# A fitted model's guesses for known or invented materials

orthorhombic La4N2S3 [Pnma] by ML-r²SCAN+rVV10 (remark: without LO-TO splitting) -> top optical phonon 565 cm⁻¹